VPW$_2$O$_{10}$ (space group No. 1) was studied in ML-r²SCAN+U and HSE06, where its static permittivity equals 18.2.
a-B-Ca-Al-O-N (cation ratio B:Ca:Al = 70:27:3, N/(N+O) = 0.44) was studied in ML-r²SCAN+rVV10 (remark: a learned potential made the glass), where its density equals 2.43 g/cm³.